Estimates, from a fitted model

# ML-estimated bulk modulus K [GPa]; ML-estimated enthalpy of formation ΔH_f [eV/atom]; ML-estimated shear modulus [GPa]; ML-estimated thermal conductivity λ [W m⁻¹ K⁻¹]
P2Pd5Zr: 160 -0.81 48.3 12.2
ytterbium bismuth selenide Yb0.95Bi0.05Se: 61 -2.12 35.2 2.05
Sr2H2C5N5: 28 -0.31 12.3 2.37
samarium molybdenum nitride Sm2Mo3N: 150 -0.46 58 12.8
BaCaPF: 45 -2.40 26.3 1.90
lithium yttrium chromium oxide LiYCr4O8: 180 -2.69 82 4.11
CaN7Si4Yb: 180 -1.53 112 10.1
NbH: 180 -0.23 68 48.1
Ce(AlNi)2: 90 -0.58 41.2 18.1
CoGa2MgSSe4: 49 -0.86 21.6 1.93
TaS0.039O0.091N0.81: 300 -1.20 141 15.5
HgTe0.97B0.03: 44 -0.14 14.6 1.16
As3La3O6Sr2Zn4: 80 -2.26 45.3 2.16
nickel cobalt telluride Ni0.3Co0.7Te2: 69 -0.24 32.0 13.9
LaAl0.15P0.85Pt3: 160 -1.07 56 11.0
BiCaIS2: 33 -1.20 17.4 0.73